ML-r²SCAN predicts that LaB2C2 (P4/mbm) (remark: without LO-TO splitting) has a maximum zone-center phonon frequency (no LO-TO splitting) of 1308 1/cm.

ML-r²SCAN predicts that SrSnBN2Cl (R3m) has an estimated band gap of 2.80 eV.

ML-r²SCAN+rVV10 with HSE06 band edges predicts that P-6m2 WN(10-10) on R-3m CdCl2(0001) (remark: this method failed a lab check) has a Schottky barrier Φn of 1.17 eV.

ML-r²SCAN+rVV10 with HSE06 band edges gives a film of Pd(111) on SnO(001) a Schottky barrier Φn of -0.07 eV.

ML-r²SCAN gives BaCr2SnS5 (C2/m) an electron effective mass m* of 2.00 m_e.

ML-r²SCAN gives Cu2PrF7 (copper praseodymium fluoride) (P21/c) (remark: without LO-TO splitting) a maximum zone-center phonon frequency (no LO-TO splitting) of 540 1/cm.

ML-r²SCAN+rVV10 predicts that Ba6La4Sc2Ge6Sb3 (Cm) has a shear modulus G of 23.5 GPa.

ML-r²SCAN gives the (10-14) surface of Fe5N (iron nitride) (P-3m1) a WF of 4.33 eV.